Q: What does ML-r²SCAN give for Sc<sub>4</sub>Ir<sub>2</sub>CuZn (space group R-3m, no. 166)?
A: The reflectivity at the dip is 32.0 %.

Task: estimate the ML-r2SCAN+rVV10 result for GeSnTe (space group P4/nmm, no. 129).
Answer: reflectivity at the dip 65.2 %

Task: estimate the ML-r²SCAN result for ScAl<sub>8</sub>H<sub>6</sub>Os<sub>6</sub>Pt<sub>3</sub> (space group R-3m, no. 166).
Answer: reflectivity at the dip 38.6 %

Q: What does ML-r²SCAN give for Sc<sub>2</sub>TiRh<sub>5</sub>B<sub>2</sub> (space group P4/mbm, no. 127)?
A: The reflectivity at the dip is 44.5 %.

Task: estimate the ML-r²SCAN result for Hf2ZrPd4Sb4 (space group Pm).
Answer: reflectivity at the dip 44.9 %

Task: estimate the ML-r²SCAN result for HoSc<sub>8</sub>Zn<sub>6</sub>Si<sub>2</sub>Pt<sub>2</sub> (space group Pmn2<sub>1</sub>, no. 31).
Answer: reflectivity at the dip 44.9 %

Task: estimate the ML-r²SCAN result for TbOsPO (space group P4/nmm, no. 129).
Answer: reflectivity at the dip 32.8 %

Task: estimate the ML-r²SCAN result for DyAgPt (space group P-62m, no. 189).
Answer: reflectivity at the dip 41.2 %

Task: estimate the ML-r²SCAN result for Sr<sub>2</sub>LaAl<sub>13</sub>Zn<sub>2</sub>Pd<sub>11</sub> (space group F222, no. 22).
Answer: reflectivity at the dip 45.2 %

Q: What does ML-r²SCAN give for SrIrPt4W2 (space group P4/mmm)?
A: The reflectivity at the dip is 51.8 %.

Task: estimate the ML-r²SCAN result for Ho<sub>4</sub>Co<sub>2</sub>AuZn (space group I4<sub>1</sub>/a, no. 88).
Answer: reflectivity at the dip 46.5 %

Task: estimate the ML-r²SCAN result for Sc3RuInAl2Ge2 (space group Amm2).
Answer: reflectivity at the dip 45.8 %